Predictions of a model fitted to DFT for real and hypothetical materials.

| crystal | symmetry | functional | remark | result |
|---|---|---|---|---|
| Zr5PdIn4 | P4/mmm | ML-DFT-r2SCAN | - | plasma frequency 4.14 eV |
| DySiRuClO5 | Ibam | ML-r²SCAN+rVV10 | without LO-TO splitting | top optical phonon 1005 cm-1 |
| Lu6Gd2O11 | P6_3mc | ML-DFT-r2SCAN | - | estimated band gap 0.88 eV |
| Zr4Hg2W4C5 | P-3m1 | ML-DFT-r2SCAN | - | shear modulus 104 GPa |